# Learned estimates of DFT results for real and hypothetical materials

We ran ML-DFT (r2SCAN) on Ca2Pd3Sb (space group R-3m, No. 166) and found that its interband ε2 (1.25 eV) is 25.

We ran ML-DFT (r2SCAN) on YZr2Au (space group Cmcm, No. 63) and found that its interband ε2 (1.25 eV) is 32.

We ran ML-DFT (r2SCAN) on YPd14Ge (space group P4/mmm, No. 123) and found that its interband ε2 (1.25 eV) is 36.

When Mo2GaB2 (space group Pmmn, No. 59) is calculated with ML-DFT (r2SCAN), the interband ε2 (1.25 eV) is 19.

We ran ML-DFT (r2SCAN) on SrY5Hf4Zn2 (space group Pm) and found that its interband ε2 (1.25 eV) is 30.

We ran ML-DFT (r2SCAN) on Sm4Zr6Fe9Si10P3 (space group P21/m) and found that its interband ε2 (1.25 eV) is 26.

We ran ML-DFT (r2SCAN) on Ti2GeSi (space group Amm2, No. 38) and found that its interband ε2 (1.25 eV) is 30.

We ran ML-DFT (r2SCAN) on Ni3Ge (space group Fm-3m, No. 225) and found that its interband ε2 (1.25 eV) is 16.

When Sr2GaAg4Zn3 (space group P-4m2, No. 115) is calculated with ML-DFT (r2SCAN), the interband ε2 (1.25 eV) is 29.

When NbV8 (space group I4/mmm) is calculated with ML-DFT (r2SCAN), the interband ε2 (1.25 eV) is 28.

We ran ML-DFT (r2SCAN) on MgZr3C2 (space group P6_3/mmc, No. 194) and found that its interband ε2 (1.25 eV) is 22.

We ran ML-DFT (r2SCAN) on Si3ZnN (space group Pm-3m, No. 221) and found that its interband ε2 (1.25 eV) is 12.

We ran ML-DFT (r2SCAN) on Ni3In2Te2 (space group R-3m) and found that its interband ε2 (1.25 eV) is 19.

When Ta6ZnCrGa (space group P-62m, No. 189) is calculated with ML-DFT (r2SCAN), the interband ε2 (1.25 eV) is 36.

We ran ML-DFT (r2SCAN) on SnSi23 (space group Pm-3n) and found that its interband ε2 (1.25 eV) is 3.9.

When LaNiIn4 (space group P63/mcm) is calculated with ML-DFT (r2SCAN), the interband ε2 (1.25 eV) is 41.